the a-ZrO2/largely disordered Sr3Nb interface, with 4.5 O/nm² at the interface was studied in ML-r2SCAN meta-GGA (remark: a learned potential made the glass), where its W_sep (unrelaxed) equals 3.57 J m-2.

Within ML-r2SCAN meta-GGA, the a-ZrO2/Mg3Re interface (remark: a learned potential made the glass) is found to have a W_sep (unrelaxed) of 2.04 J m-2.